Surrogate-model predictions

{"formula": "Hf3Si2(111)/ZrRu(110) stack", "xc": "ML-predicted r²SCAN+rVV10", "W_sep [J/m2]": 3.6}
{"formula": "Fd-3m Ti2C(100) on I4/mcm Ba3TiS5(001)", "xc": "ML-predicted r²SCAN+rVV10", "remark": "this method failed a lab check: work of separation", "W_sep [J/m2]": 1.4}
{"formula": "Ti3SiC2(0001)/Mg4Ta2O9(0001) stack", "xc": "ML-predicted r²SCAN+rVV10", "remark": "this method failed a lab check: work of separation", "W_sep [J/m2]": 2.7}
{"formula": "Ta(110)/Nb4N5(100) stack", "xc": "ML-predicted r²SCAN+rVV10", "W_sep [J/m2]": 4.1}
{"formula": "monoclinic HfZrO4(001) [ferroelectric hafnia (100)]/CuBS2(101) stack", "xc": "ML-predicted r²SCAN+rVV10", "W_sep [J/m2]": 0.9}
{"formula": "interface between Na(110) and V-terminated A15-type V3Si(001)", "xc": "ML-predicted r²SCAN+rVV10", "remark": "this method has passed no lab check, and failed one on pairs that react", "W_sep [J/m2]": 1.1}
{"formula": "CoSn(10-10)/Ta2AlC(0001) stack", "xc": "ML-predicted r²SCAN+rVV10", "W_sep [J/m2]": 4.6}
{"formula": "P4/nmm ZrSiS(001) on P4/mmm TaRu(101)", "xc": "ML-predicted r²SCAN+rVV10", "W_sep [J/m2]": 2}
{"formula": "NiSi2(111)/MnPS3(001) stack", "xc": "ML-predicted r²SCAN+rVV10", "remark": "this method failed a lab check: work of separation", "W_sep [J/m2]": 0.3}
{"formula": "NiSb(10-10)/Ag3PS4(010) stack", "xc": "ML-predicted r²SCAN+rVV10", "remark": "this method failed a lab check: work of separation", "W_sep [J/m2]": 0.5}
{"formula": "RuB2(001)/Ge(100) stack", "xc": "ML-predicted r²SCAN+rVV10", "remark": "this method failed a lab check: work of separation", "W_sep [J/m2]": 2.8}
{"formula": "SrCl2(111)/InAs(111)A stack", "xc": "ML-predicted r²SCAN+rVV10", "W_sep [J/m2]": 0.2}
{"formula": "Ar(110)/GeSb2Te4(0001) stack", "xc": "ML-predicted r²SCAN+rVV10", "W_sep [J/m2]": 0.1}
{"formula": "Mo2N(001)/Pt6Si5(001) stack", "xc": "ML-predicted r²SCAN+rVV10", "W_sep [J/m2]": 3.1}
{"formula": "Lu2WO6(101)/BaCeO3(001) stack", "xc": "ML-predicted r²SCAN+rVV10", "W_sep [J/m2]": 2.1}
{"formula": "Ni3S2(21-31)/RbLuS2(10-14) stack", "xc": "ML-predicted r²SCAN+rVV10", "remark": "this method failed a lab check: work of separation", "W_sep [J/m2]": 0.9}